Approximate values from a learned model (not calculations).

Calculations on Ca3Mg on amorphous ZrO2 with ML-DFT-r2SCAN (remark: a learned potential made the glass; this method failed a lab check) yield an effective work function (EWF) of 3.5 eV. With ML-r²SCAN with HSE06 band edges, we obtain for SiGe (110) with a PtSb overlayer (remark: this method failed a lab check) a Φ<sub>Bn</sub> of 0.9 eV. Calculations on Ba<sub>6</sub>Tm<sub>2</sub>Te<sub>3</sub>O<sub>18</sub> (I4/mmm) with ML-DFT-r2SCAN yield a K<sub>0</sub> of 126 GPa. With ML-DFT-r2SCAN, we obtain for SrAg<sub>3</sub>AlTe<sub>4</sub> (P4<sub>2</sub>/mmc) an estimated energy gap of 0.8 eV.